Approximate values from a learned model for materials that may not exist (not first-principles results)

| formula | space group | system | theory | remark | result |
|---|---|---|---|---|---|
| (102) Sr3SnO5 surface | I4/mcm | - | ML-r2SCAN+U | - | valence band maximum below the vacuum level 4.0 eV |
| glassy Ag0.47Ge0.22Se0.17S0.14 | - | - | ML-r2SCAN+rVV10 | a learned potential made the glass | modulus of elasticity 43 GPa |
| CdTe(001) with a Be5Au overlayer | - | - | ML-r²SCAN | - | areal energy density of the interface 0.9 J/m2 |
| CdBeS2 | I-42d | antisite S on the Cd sublattice (SCd) | ML-DD-RSH-CAM | further charges may be stable | (+/0) donor level above the valence band 1.1 eV |